Approximate values from a learned model for possibly hypothetical materials (not first-principles results):

F1 N1 Si1 (R$\bar{3}$m) by ML-r2SCAN and r2SCAN+rVV10 → ionic dielectric constant 2.32